All results below come from a machine-learned surrogate that estimates what the named method would give; none is a calculation or measurement. Some random noise has been added.

In this work, the work of separation after relaxation for the NiAl(110)/baddeleyite-type HfO2(111) interface with 6.2e14 atoms/cm² of Mn (remark: this method failed a lab check: a work of adhesion's change between two substrates) at the surrogate r2SCAN+rVV10 level is 1.7 J/m².
For CuZn(110)/ζ-Fe2N-type Mo2C(111) with a sheet density of 4.8e14 S atoms per cm² between film and substrate (remark: not checked against measurements), the work of separation at the surrogate r2SCAN level of theory is about 1.3 J/m².
Surrogate r2SCAN predicts the impurity-modified work of separation for NiAl(110)/LaAlO3(10-10) (rhombohedral perovskite structure) with 9.3e14 C atoms per square centimetre between film and substrate (remark: not checked against measurements) to be 0.75 J/m².
The surrogate r2SCAN result for the relaxed film-substrate work of separation of the Na(110)-on-LaAlO3(11-20) (rhombohedral perovskite structure) interface carrying Cl at a coverage of 1.50 ML (remark: not checked against measurements) is about 0.9 J/m2.
